* R-3m HgIn(01-12) on Fm-3m Rb2TeCl6(111): ML-r2SCAN+rVV10 with HSE06 band edges (remark: this method failed a lab check) Ec − EF at the interface 0.46 eV
* WSi2(001) [I4/mmm]/Al6Ge5(11-20) [R-3c]: ML-r2SCAN+rVV10 with HSE06 band edges (remark: this method failed a lab check) Ec − EF at the interface 0.65 eV
* Pmmn Cu3Al(100) on R-3c ScBO3(10-14): ML-r2SCAN+rVV10 with HSE06 band edges (remark: this method failed a lab check) Ec − EF at the interface 2.04 eV
* SiTe2(01-11) [P-3m1]/TaZrO4(110) [P-1] [baddeleyite (110)]: ML-r2SCAN+rVV10 with HSE06 band edges (remark: this method failed a lab check) Ec − EF at the interface 0.89 eV
* Ni3Sn4(20-1) [C2/m]/CoO(100) [Fm-3m], fit 2: ML-r2SCAN+rVV10 with HSE06 band edges (remark: this method failed a lab check) Ec − EF at the interface 1.99 eV
* Ni3N(0001) [P6322]/CuAlO2(10-10) [P63/mmc]: ML-r2SCAN+rVV10 with HSE06 band edges (remark: this method failed a lab check) Ec − EF at the interface 1.72 eV
* ZrN(100) [Fm-3m]/BN(100) [F-43m], fit 2: ML-r2SCAN+rVV10 with HSE06 band edges (remark: this method failed a lab check) Ec − EF at the interface 2.75 eV
* VB2(10-12) [P6/mmm]/Si3Ge(210) [P-4m2] [diamond structure (310)]: ML-r2SCAN+rVV10 with HSE06 band edges (remark: this method failed a lab check) Ec − EF at the interface 0.45 eV